Properties predicted by machine learning for known or invented materials (not first-principles results).

[ML-r2SCAN] Sm3Mg2Al (P-3m1), (10-11) surface: work function φ = 3.07 eV